Surrogate-model predictions

zinc-blende SiGe in F-43m, O interstitial as a nearest neighbour of one Zn atom in place of a host Ge atom, an ordered alloy | ML-HSE06 | energy gain upon Zn_Ge(-2) + O_i(0) → Zn_Ge–O_i(-2): 0.07 eV
bixbyite In2O3, Ga on O's site next to I on O's site | surrogate HSE06 | complex binding energy, Ga_O(-1) + I_O(+1) → Ga_O–I_O(0): 1.06 eV